Formula; Functional; Remark; Effective work function (EWF) [eV]
V₃Sr on an amorphous Al₂O₃ substrate; ML-r²SCAN; "a learned potential made the glass; this method failed a lab check"; 3.27
PtY on an amorphous Al₂O₃ substrate; ML-r²SCAN; "a learned potential made the glass; this method failed a lab check"; 3.52
crystalline V₃WN₄ on an amorphous Al₂O₃ substrate, with 4.5 O/nm² at the interface; ML-r²SCAN; "a learned potential made the glass; this method failed a lab check"; 5.46
crystalline Ru₃Zr on an amorphous Al₂O₃ substrate; ML-r²SCAN; "a learned potential made the glass; this method failed a lab check"; 4.26
crystalline Au3Cu on amorphous HfO2; ML-r²SCAN; "a learned potential made the glass; this method failed a lab check"; 4.88
crystalline NbTaC2 on amorphous HfO2; ML-r²SCAN; "a learned potential made the glass; this method failed a lab check"; 4.00
Cd₃Ir on an amorphous ZrO₂ substrate, with 2 O/nm² at the interface; ML-r²SCAN; "a learned potential made the glass; this method failed a lab check"; 4.37
RuCa on an amorphous SiO₂ substrate; ML-r²SCAN; "a learned potential made the glass; this method failed a lab check"; 3.02
La3Hf on amorphous HfO2; ML-r²SCAN; "a learned potential made the glass; this method failed a lab check"; 3.30
MgAl on an amorphous Al₂O₃ substrate; ML-r²SCAN; "a learned potential made the glass; this method failed a lab check"; 3.44
ZrTa on an amorphous ZrO₂ substrate; ML-r²SCAN; "a learned potential made the glass; this method failed a lab check"; 3.75
Co₃Sr on an amorphous HfSiO₄ substrate; ML-r²SCAN; "a learned potential made the glass; this method failed a lab check"; 3.65
Tc on an amorphous ZrO₂ substrate, with 4.5 O/nm² at the interface; ML-r²SCAN; "a learned potential made the glass; this method failed a lab check"; 4.53
crystalline Mo₃AlC₄ on an amorphous Al₂O₃ substrate, with 7 O/nm² at the interface; ML-r²SCAN; "a learned potential made the glass; this method failed a lab check"; 4.61
Mn on amorphous ZrO2; ML-r²SCAN; "a learned potential made the glass; this method failed a lab check"; 4.20
ZrLa on an amorphous HfO₂ substrate; ML-r²SCAN; "a learned potential made the glass; this method failed a lab check"; 3.31
Pb₃Sr on an amorphous HfSiO₄ substrate; ML-r²SCAN; "a learned potential made the glass; this method failed a lab check"; 3.73
Al₃Ta on an amorphous Al₂O₃ substrate; ML-r²SCAN; "a learned potential made the glass; this method failed a lab check"; 3.71
crystalline MoTaN₂ on an amorphous Al₂O₃ substrate, with 4.5 O/nm² at the interface; ML-r²SCAN; "a learned potential made the glass; this method failed a lab check"; 4.90
crystalline Lu on an amorphous HfO₂ substrate; ML-r²SCAN; "a learned potential made the glass; this method failed a lab check"; 3.39
RhSn on an amorphous HfO₂ substrate; ML-r²SCAN; "a learned potential made the glass; this method failed a lab check"; 4.40
HfY on an amorphous Al₂O₃ substrate, with 4.5 O/nm² at the interface; ML-r²SCAN; "a learned potential made the glass; this method failed a lab check"; 3.28
ZnAl on an amorphous Al₂O₃ substrate; ML-r²SCAN; "a learned potential made the glass; this method failed a lab check"; 3.71
crystalline Ru₃Ti on an amorphous ZrO₂ substrate; ML-r²SCAN; "a learned potential made the glass; this method failed a lab check"; 4.17
BiCu on an amorphous HfO₂ substrate, with 2 O/nm² at the interface; ML-r²SCAN; "a learned potential made the glass; this method failed a lab check"; 4.79
crystalline Mo on an amorphous HfSiO₄ substrate, with 7 O/nm² at the interface; ML-r²SCAN; "a learned potential made the glass; this method failed a lab check"; 4.77
crystalline HfTi on an amorphous HfO₂ substrate; ML-r²SCAN; "a learned potential made the glass; this method failed a lab check"; 3.59
Ru₃Mg on an amorphous HfO₂ substrate; ML-r²SCAN; "a learned potential made the glass; this method failed a lab check"; 3.62
Pt₃V on an amorphous ZrO₂ substrate; ML-r²SCAN; "a learned potential made the glass; this method failed a lab check"; 4.73
CrTl3 on amorphous HfO2; ML-r²SCAN; "a learned potential made the glass; this method failed a lab check"; 3.84
Cu3Pb on amorphous HfO2; ML-r²SCAN; "a learned potential made the glass; this method failed a lab check"; 4.18
crystalline ScHf on an amorphous ZrO₂ substrate, with 7 O/nm² at the interface; ML-r²SCAN; "a learned potential made the glass; this method failed a lab check"; 3.43